# Properties predicted by machine learning (not simulated directly)

Formula, Symmetry, Case, Method, Remark, Result
amorphous Ge0.09Si0.2Sb0.35Se0.36, -, -, ML-r2SCAN+D3, a learned potential made the glass, formation energy per atom -0.1 eV/atom
LiTl(IO3)4, P-1, "interstitial Li (Li_i) diffusion, ion charge: 2, path: the easiest", ML-HSE06 on a learned potential's paths, -, migration energy barrier 0.6 eV
face-centered cubic Pb(100) contact to tetragonal ThOS(001), -, -, ML-r2SCAN+rVV10 with HSE06 band edges, this method failed a lab check, barrier height ΦBn -0.2 eV
Y5Ga3Ag4Te6Se8 (001) surface, I-42d, -, ML-r2SCAN, -, E_surf 0.4 J m⁻²
Y on amorphous Al2O3 with 2 O/nm² between them, -, -, ML-r2SCAN, a learned potential made the glass; this method failed a lab check, effective metal work function 3.4 eV
La3AlO6, Cmc2_1, "V_O, defect formation energy minimized over growth conditions", ML-r2SCAN with HSE06 band edges, further charges may be stable, formation energy with the Fermi level at midgap -1.0 eV
Ti3NbSi2C2, P3m1, -, ML-r2SCAN, -, bulk modulus K 187 GPa
Th2N, P4_2/mnm, "V_N⁰, N-rich chemical potentials", ML-r2SCAN, -, defect formation energy 4.0 eV
PrRhGe3, I4mm, -, ML-r2SCAN, -, plasma energy 4.1 eV
R-3m Bi(01-12) on Fdd2 Ba3P4(010), -, -, ML-r2SCAN+rVV10 with HSE06 band edges, this method failed a lab check, barrier height ΦBn 0.5 eV
1L BiOBr contacted by Cu(110), -, -, ML-r2SCAN+rVV10, -, ideal work of separation (unrelaxed) 0.5 J m⁻²
stack of two TeVS4 monolayers, -, -, ML-r2SCAN+rVV10, this method failed a lab check, work of adhesion 0.34 J m⁻²